La3As2O7Br [P42/mnm], (001) surface, from the bulk band edges by ML-HSE06 => electron affinity 2.36 eV
Eu7ScCo14W2 [P-6m2] by ML-r²SCAN => spin polarisation at Fermi level 48 %